ML estimates for materials that may not exist (not first-principles results).

formula  theory  remark  hole barrier [eV]
Cu2SnTe3 (010) (Imm2) on CdS (10-10) (P63mc)  ML-r2SCAN+rVV10 with HSE06 band edges  this method failed a lab check  1.67
ZrSi (010) (Cmcm) on KF (100) (Fm-3m), fit 2  ML-r2SCAN+rVV10 with HSE06 band edges  this method failed a lab check  6.20
ScPt (110) (Pm-3m) on ZnGeN2 (010) (Pna21)  ML-r2SCAN+rVV10 with HSE06 band edges  this method failed a lab check  2.11
TiN (100) (Fm-3m) on Rb2PtCl6 (100) (Fm-3m), fit 3  ML-r2SCAN+rVV10 with HSE06 band edges  this method failed a lab check  2.24
Ta2AlC (0001) (P63/mmc) on FeF2 (110) (P42/mnm)  ML-r2SCAN+rVV10 with HSE06 band edges  this method failed a lab check  1.59
Ta3Al2C (110) (P4132) on GaN (10-10) (P63mc)  ML-r2SCAN+rVV10 with HSE06 band edges  this method failed a lab check  2.36
P-31c Ti6O(10-10) on Fm-3m K2S(110)  ML-r2SCAN+rVV10 with HSE06 band edges  this method failed a lab check  3.16
Fe (100) (Im-3m) on ZrO2 (111) (Fm-3m)  ML-r2SCAN+rVV10 with HSE06 band edges  this method failed a lab check  3.72
C (0001) (P63/mmc) on BaZrO3 (100) (Pm-3m)  ML-r2SCAN+rVV10 with HSE06 band edges  this method failed a lab check  1.75
Pd (100) (Fm-3m) on SrSnO3 (010) (Pnma), fit 3  ML-r2SCAN+rVV10 with HSE06 band edges  this method failed a lab check  2.29
Ag (111) (Fm-3m) on CsO (011) (Immm)  ML-r2SCAN+rVV10 with HSE06 band edges  this method failed a lab check  0.68
P-6m2 WN(10-12) on Fm-3m MgO(100)  ML-r2SCAN+rVV10 with HSE06 band edges  this method failed a lab check  4.13